Learned estimates of DFT results for known or invented materials.

## Br4MoO in I4, #79
ML-r²SCAN results
compression modulus: 10.5 GPa

## a-Al26.9Si12.6O50.2N10.3
ML-r2SCAN with HSE06's shift results
remark: a learned potential made the glass; this method failed a lab check
estimated E_Tauc: 5.45 eV

## GeRb2Se3 in C2/m, #12
ML-HSE06 results
estimated band gap: 2.50 eV

## MgBr·H2O in Cmcm, Mg migration by the interstitial mechanism, charge: 1, path: the easiest
ML-r2SCAN on a learned potential's paths results
diffusion barrier: 0.67 eV

## NbO4Y in C2/m, #12, vacancy-mediated O self-diffusion, ion charge: -2, path: the easiest
ML-r2SCAN on a learned potential's paths results
diffusion barrier: 0.56 eV

## Li2SnTeO6 in P21
ML-HSE06 results
estimated band gap: 4.10 eV

## InPb3Zr4 in I4/mmm, #139
ML-r²SCAN results
heat of formation: -0.29 eV per atom

## BFeO3 in C2/c, #15
ML-r2SCANh results
total (electronic + ionic) dielectric constant: 13.5

## Ga3Ta5V3Zn5 in Im-3m, #229
ML-r²SCAN results
shear modulus: 80 GPa

## CuGaMn in Pnma, #62, (101) facet
ML-r²SCAN results
WF: 4.36 eV

## amorphous germanium-phosphorus-sulfur (43 at.% Ge, 36 at.% P and 21 at.% S)
ML-r2SCAN+rVV10 results
remark: a learned potential made the glass
gravimetric density: 3.79 g cm⁻³

## Mn2O5Si in Cmc21, #36
ML-r²SCAN results
mean linear CTE at 300 K: 4.9 ×10⁻⁶ K⁻¹

## CoCr3Dy4O12 in P-1, #2, at 300 kelvin
ML-r2SCAN+U results
lattice thermal conductivity κ_pure of isotopically pure material: 8.9 W/m-K

## Pt2Cu8MnAu13 in Cmm2
ML-r²SCAN results
compression modulus: 161 GPa

## amorphous Ge15S68Te17
ML-HSE06 results
remark: a learned potential made the glass
estimated electronic band gap ignoring tail states: 2.31 eV

## ErNi2P2 in I4/mmm, #139, (103) facet
an ML model of the study of adsorption in HSE06 (starting from r2SCAN's structures) results
HSE06-calculated fluorine adsorption energy ΔE_F: -1.49 eV

## K(110)/fluorite-structured CaF2(111) stack
ML-r2SCAN+rVV10 results
remark: this method failed a lab check
work of separation (WoS): 0.19 J m⁻²

## AgInSeTe in Cc, #9, Zn-for-In substitution
ML-r2SCAN+rVV10 with HSE06 band edges results
remark: further charges may be stable
acceptor level (1-/0) above E_v: 0.01 eV

## AsKN2Zr2 in P-62m, #189
ML-r²SCAN results
electron-phonon resistivity at 300 K: 55 uOhm cm

## AlAsBeTe in R3m, #160, (11-20) facet
ML-r2SCAN+rVV10 results
ionization potential (IP): 5.51 eV

## tetragonal TaO2(100) with a fcc Al(100) overlayer
ML-r2SCAN+rVV10 results
remark: this method failed a lab check
work of interfacial separation: 1.34 J m⁻²

## ZnScO2 in P63/mmc, (21-30) surface, from the bulk band edges
ML-HSE06 results
ionization potential (IP): 4.41 eV

## Rb3SiTe3 in C2/m
ML-HSE06 results
high-frequency dielectric constant ε_∞: 4.39

## HfTi2TaN4 in P4/mmm
ML-PBEsol results
shear modulus: 185 GPa

## Ba3NSb in P63/mmc, #194, vacancy on the N sublattice, in the growth environment that most promotes this defect
ML-r2SCAN+rVV10 with HSE06 band edges results
remark: further charges may be stable
defect formation energy E^f for a mid-gap Fermi level: -0.27 eV

## a-Si18.8Y17.4O63.8
an ML model of a learned potential results
specific mass: 3.78 g cm⁻³

## CuMgNi4Pd5Sn4 in F-43m, #216
ML-PBEsol results
electron-phonon resistivity at 300 K: 10.5 uOhm cm

## CoGe2Th in P21/m, #11, (10-1) facet
ML-r²SCAN results
surface energy γ: 1.28 J m⁻²

## NiSi2/AlGaN2(10-10)
ML-r2SCAN with HSE06 band edges results
remark: this method failed a lab check
Schottky barrier height for electrons: 1.49 eV

## La4Mn3O10 in I4/mmm, neutral O vacancy, O-rich
ML-r²SCAN results
E_f: 4.16 eV

## amorphous bismuth-zirconium-tellurium (30 at.% Bi, 17 at.% Zr and 53 at.% Te)
ML-r²SCAN results
remark: a learned potential made the glass
zero-frequency dielectric constant: 30.1

## MgZrAgIn in F-43m
ML-r²SCAN results
heat of formation: -0.19 eV per atom